Estimates from a network trained on simulations for known or invented materials (not calculations)

| Crystal | Symmetry | Case | Method | Remark | Result |
|---|---|---|---|---|---|
| amorphous Zr92Pb8 oxide | - | - | ML-r²SCAN | a learned potential made the glass | static k value 24.3 |
| largely disordered HfNi deposited on Al$_{2}$O$_{3}$ | - | - | ML-r²SCAN | a learned potential made the glass | unrelaxed work of separation 4.07 J m⁻² |
| cubic ZrN(100)/Ruddlesden-Popper Ca$_{3}$Ti$_{2}$O$_{7}$(110) | - | - | ML-r2SCAN+rVV10 | this method failed a lab check | work of separation (WoS) 1.56 J m⁻² |
| LuVS$_{4}$ | I4$_{1}$/a, no. 88 | vanadium self-interstitial, in the growth that favours it most | ML-r2SCAN with HSE06 band edges | further charges may be stable | formation energy with the Fermi level at midgap 0.88 eV |
| LuRhO$_{3}$ | R3c, no. 161 | - | ML-r2SCAN+rVV10 | - | hole mass 3.13 m0 |
| InGa$_{3}$As$_{4}$ | P$\bar{4}$3m, no. 215 | Mg substituting for In, in the growth that favours it most | ML-r2SCAN with HSE06 band edges | further charges may be stable | formation energy with the Fermi level at midgap 0.40 eV |
| ScPd$_{2}$Sn | R$\bar{3}$m, no. 166 | - | ML-r²SCAN | - | room-temperature resistivity 36.5 μΩ·cm |
| CaAg$_{2}$Au$_{4}$Ge | R$\bar{3}$m, no. 166 | - | ML-r²SCAN | - | Drude plasma frequency 5.26 eV |